Surrogate-model predictions

When a vacancy of Al next to interstitial Li in zinc-blende AlAs in F-43m is calculated with surrogate HSE06 (remark: shallow levels aren't counted), the (-/2-) defect level above the top of the valence band is 0.73 eV.
When F incorporated on the P sublattice paired with S incorporated on the P sublattice in zincblende InP in F-43m, No. 216 is calculated with ML-estimated HSE06 (remark: shallow levels aren't counted), the (3+/+) defect level above the top of the valence band is 0.53 eV.
We ran surrogate HSE06 on Se incorporated on the O sublattice paired with Zr incorporated on the In sublattice in bixbyite In2O3 (remark: shallow levels aren't counted) and found that its (5+/3+) defect level above the top of the valence band is 0.44 eV.
When the Se–vacancy pair moving on the O sublattice in monoclinic ZrO2 in P21/c, No. 14 (neutral) is calculated with ML-HSE06, the migration barrier is 2.92 eV.
We ran surrogate HSE06 on Fe incorporated on the In sublattice paired with Lu incorporated on the Zn sublattice in Ga1 In1 O4 Zn1 in P2/m, No. 10 (long-range-ordered alloy) and found that its binding energy E_b ((Fe_In–Lu_Zn)^0 formed from Fe_In^- + Lu_Zn^+, isolated defects minus complex) is 0.51 eV.
When C incorporated on the O sublattice paired with interstitial Co in bromellite (BeO) is calculated with estimated HSE06, the binding energy E_b ((C_O–Co_i)^3- formed from C_O^2- + Co_i^-, isolated defects minus complex) is 0.26 eV.
We ran estimated HSE06 on C on N's site next to interstitial Fe in wurtzite GaN in P63mc (remark: shallow levels aren't counted) and found that its (3+/2+) defect level above the top of the valence band is 0.21 eV.
When Ag hopping between interstitial positions in zircon-type HfSiO4 in I41/amd, No. 141 (+2 charge state) is calculated with estimated r²SCAN, the migration barrier is 0.28 eV.